| Compound | Space group | Theory | Imaginary part of the interband dielectric function at 0.5 eV |
|---|---|---|---|
| monoclinic InAu₈Rh₂ | C2/m, #12 | ML-DFT (r2SCAN) | 82 |
| Yb6MgMn6Zn27 | I4mm | ML-DFT (r2SCAN) | 108 |
| hexagonal InFe₃Ta₂ | P6₃/mmc, #194 | ML-DFT (r2SCAN) | 81 |
| orthorhombic GaNiTm | Pnma, #62 | ML-DFT (r2SCAN) | 75 |
| orthorhombic Al₉Ru₃Sr₂ | Cmcm, #63 | ML-DFT (r2SCAN) | 55 |
| hexagonal Zn₃Pt | P6₃/mmc, #194 | ML-DFT (r2SCAN) | 62 |
| triclinic RhRuCo₂Nb₁₂ | P1, #1 | ML-DFT (r2SCAN) | 129 |
| cubic In₅Cu₆Mg₂ | Pm3̄, #200 | ML-DFT (r2SCAN) | 86 |